Estimates for ideal, clean interfaces

1. ε-GaSe(0001) covered by cubic CdF2(111): ML-predicted r2SCAN+rVV10 work of separation per unit area 0.42 J/m2
2. hexagonal Re(0001) covered by C15 LuIr2(111): ML-predicted r2SCAN+rVV10 work of separation per unit area 5.6 J/m2
3. bcc W(110) covered by tetragonal Fe2B(101): ML-predicted r2SCAN+rVV10 work of separation per unit area 4.96 J/m2
4. CsCl-type ThTe(110) covered by monoclinic Pt3Si(11-1): ML-predicted r2SCAN+rVV10 work of separation per unit area 2.93 J/m2
5. monoclinic TiS3(10-1) covered by orthorhombic CaZrO3(001): ML-predicted r2SCAN+rVV10 work of separation per unit area 0.76 J/m2
6. rhombohedral Al2O3(01-12) covered by cubic ScB12(111): ML-predicted r2SCAN+rVV10 (remark: this method failed a lab check: work of separation) work of separation per unit area 1.87 J/m2
7. trigonal Pr2O2S(01-11) covered by marcasite-type CuSe2(001): ML-predicted r2SCAN+rVV10 (remark: this method failed a lab check: work of separation) work of separation per unit area 0.86 J/m2
8. tetragonal TiH2(112) covered by hexagonal Tb(0001): ML-predicted r2SCAN+rVV10 work of separation per unit area 2.79 J/m2